Values estimated by a neural network for possibly hypothetical materials (not first-principles results):

ML-PBEsol+SOC run on ZrSn2 (space group I4/mmm, no. 139) finished: bulk resistivity at room temperature = 18.0 μΩ·cm
ML-r2SCAN run on ZrIn3Ag3Au3 (space group P4mm, no. 99) finished: bulk resistivity at room temperature = 18.4 μΩ·cm
ML-r2SCAN run on PdZn3 (space group I4/mmm, no. 139) finished: bulk resistivity at room temperature = 7.6 μΩ·cm
ML-PBEsol run on CaNi3Ge5 (space group P21, no. 4) finished: bulk resistivity at room temperature = 35.6 μΩ·cm
ML-r2SCAN run on YPtAg (space group P213, no. 198) finished: bulk resistivity at room temperature = 28.8 μΩ·cm
ML-r2SCAN run on Sr9Y6Ga3N7 (space group C2/m, no. 12) finished: bulk resistivity at room temperature = 78 μΩ·cm
ML-r2SCAN run on TiNb3Si6Rh2 (space group Pmna, no. 53) finished: bulk resistivity at room temperature = 62 μΩ·cm
ML-r2SCAN run on antiperovskite Sc3SnC finished: bulk resistivity at room temperature = 24.8 μΩ·cm